Surrogate-model predictions

{"compound": "film of cubic InAs(110) on tetragonal AgInSe2(103)", "method": "estimated r2SCAN+rVV10", "work of separation per unit area [J m⁻²]": 0.8}
{"compound": "Mg(0001) on top of WO3(010)", "method": "estimated r2SCAN+rVV10", "remark": "this method failed a lab check: a work of adhesion's change between two substrates", "interface separation energy [J m⁻²]": 1.9}
{"compound": "film of hexagonal Ru(10-10) on cubic BaO(100)", "method": "estimated r2SCAN+rVV10", "remark": "this method failed a lab check: work of separation", "work of separation per unit area [J m⁻²]": 1.4}
{"compound": "film of orthorhombic LaRh(010) on tetragonal Ga2AsP(112) [zincblende (110)]", "method": "estimated r2SCAN+rVV10", "remark": "this method failed a lab check: work of separation", "work of separation per unit area [J m⁻²]": 1.5}
{"compound": "film of cubic TaIr3(100) on cubic LuRh2(100)", "method": "estimated r2SCAN+rVV10", "work of separation per unit area [J m⁻²]": 5.2}
{"compound": "film of orthorhombic Sc2Se3(001) on cubic GaSb(110)", "method": "estimated r2SCAN+rVV10", "work of separation per unit area [J m⁻²]": 0.3}
{"compound": "Ca(001) on top of V-terminated VB2(0001)", "method": "estimated r2SCAN+rVV10", "remark": "this method has passed no lab check, and failed one on pairs that react", "interface separation energy [J m⁻²]": 1.9}
{"compound": "film of cubic SrMg(111) on tetragonal Sr2Nb5O9(001)", "method": "estimated r2SCAN+rVV10", "work of separation per unit area [J m⁻²]": 1.7}
{"compound": "film of cubic ZrB12(100) on fcc Co(111)", "method": "estimated r2SCAN+rVV10", "work of separation per unit area [J m⁻²]": 4.5}
{"compound": "Fd-3m YIr2(100) on P63/mmc MoS2(0001)", "method": "estimated r2SCAN+rVV10", "remark": "this method failed a lab check: work of separation", "work of separation per unit area [J m⁻²]": 1.5}
{"compound": "Fd-3m YIr2(111) on Fm-3m Na2S(111)", "method": "estimated r2SCAN+rVV10", "remark": "this method failed a lab check: work of separation", "work of separation per unit area [J m⁻²]": 1.3}
{"compound": "Fe(110) on top of BaO(110)", "method": "estimated r2SCAN+rVV10", "remark": "this method failed a lab check: a work of adhesion's change between two substrates", "interface separation energy [J m⁻²]": 1.3}
{"compound": "film of orthorhombic Ru2Si(001) on tetragonal CuGaSe2(110)", "method": "estimated r2SCAN+rVV10", "remark": "this method failed a lab check: work of separation", "work of separation per unit area [J m⁻²]": 2.3}
{"compound": "Bi(0001) on top of Sn-terminated Ti2SnC(0001)", "method": "estimated r2SCAN+rVV10", "remark": "this method has passed no lab check, and failed one on pairs that react", "interface separation energy [J m⁻²]": 0.7}
{"compound": "film of tetragonal NbTe4(111) on orthorhombic PbBr2(001)", "method": "estimated r2SCAN+rVV10", "remark": "this method failed a lab check: work of separation", "work of separation per unit area [J m⁻²]": 0.3}
{"compound": "film of tetragonal Mo5Ge3(101) on tetragonal MoSi2(101)", "method": "estimated r2SCAN+rVV10", "work of separation per unit area [J m⁻²]": 3.2}
{"compound": "film of hexagonal Hf3Al3C5(0001) on orthorhombic YSi(010)", "method": "estimated r2SCAN+rVV10", "work of separation per unit area [J m⁻²]": 2}
{"compound": "film of SiC(110) (F-43m) on rhombohedral NdAlO3(10-14)", "method": "estimated r2SCAN+rVV10", "work of separation per unit area [J m⁻²]": 3.1}
{"compound": "film of cubic TaC(100) on B2 TbMg(100)", "method": "estimated r2SCAN+rVV10", "work of separation per unit area [J m⁻²]": 2.4}
{"compound": "film of β-Zr2N2S(0001) on cubic PbSe(100)", "method": "estimated r2SCAN+rVV10", "work of separation per unit area [J m⁻²]": 0.6}
{"compound": "La(001) on top of polar orthorhombic hafnia-structured ZrO2(110)", "method": "estimated r2SCAN+rVV10", "remark": "this method failed a lab check: a work of adhesion's change between two substrates", "interface separation energy [J m⁻²]": 1.8}
{"compound": "film of hexagonal Tc(0001) on orthorhombic P2O5(100)", "method": "estimated r2SCAN+rVV10", "remark": "this method failed a lab check: work of separation", "work of separation per unit area [J m⁻²]": 0.5}
{"compound": "film of hexagonal SrAg5(0001) on hexagonal WS2(0001)", "method": "estimated r2SCAN+rVV10", "remark": "this method failed a lab check: work of separation", "work of separation per unit area [J m⁻²]": 0.9}
{"compound": "film of cubic FeNi3(110) on cubic KMgF3(110)", "method": "estimated r2SCAN+rVV10", "remark": "this method failed a lab check: work of separation", "work of separation per unit area [J m⁻²]": 0.7}
{"compound": "film of hexagonal WC(10-10) on monoclinic Gd3BiO3(20-1)", "method": "estimated r2SCAN+rVV10", "remark": "this method failed a lab check: work of separation", "work of separation per unit area [J m⁻²]": 2.5}
{"compound": "film of L21 Co2FeAl(110) on tetragonal TaAs(001)", "method": "estimated r2SCAN+rVV10", "work of separation per unit area [J m⁻²]": 4.6}
{"compound": "P4/mmm TiAl(001) on Pm-3m HoRh(100)", "method": "estimated r2SCAN+rVV10", "work of separation per unit area [J m⁻²]": 4.7}
{"compound": "film of cubic CdTe(100) on cubic InSb(100)", "method": "estimated r2SCAN+rVV10", "work of separation per unit area [J m⁻²]": 0.7}
{"compound": "film of hexagonal MoC(10-11) on cubic TiNiSn(110)", "method": "estimated r2SCAN+rVV10", "remark": "this method failed a lab check: work of separation", "work of separation per unit area [J m⁻²]": 3.5}
{"compound": "film of hexagonal YCu5(0001) on cubic CoGa(110)", "method": "estimated r2SCAN+rVV10", "work of separation per unit area [J m⁻²]": 3.3}
{"compound": "film of fluorite-type PtIn2(111) on monoclinic ZrTe3(001)", "method": "estimated r2SCAN+rVV10", "work of separation per unit area [J m⁻²]": 0.8}
{"compound": "film of orthorhombic Zn2SnO4(101) [spinel (111)] on monoclinic V2O5(001)", "method": "estimated r2SCAN+rVV10", "work of separation per unit area [J m⁻²]": 0.5}